Formula & Symmetry & Method & Result \\
\hline
monoclinic Ag5S6ScSr2 & C2/m & ML-DFT-r2SCAN & effective hole mass 0.94 m_0 \\
rhombohedral indium monosulfide & R3m & ML-HSE06 with spin-orbit coupling where it matters, averaged at 300 K, over all directions & avg. m_h* at the HSE06 level 0.43 m_0 \\
Mg(OH)Br & Pnma & ML-r²SCAN, averaged at 300 K, over all directions & average hole effective mass 1.92 m_0 \\
triclinic AlCsH4O14P4 & P-1 & ML-r²SCAN+rVV10 & effective hole mass 10.2 m_0 \\
C9H13NOV2 & P21/m & ML-r²SCAN+rVV10 & effective hole mass 15.6 m_0 \\
triclinic C2H5BeN3O5Se & P-1 & ML-r²SCAN+rVV10 & effective hole mass 10.2 m_0 \\
monoclinic B2K2MoNa2O12 & C2/m & ML-r²SCAN+rVV10, averaged at 300 K & average hole effective mass 13.8 m_0 \\
monoclinic C32H32N2O3 & C2 & ML-r²SCAN+rVV10 & effective hole mass 13.5 m_0 \\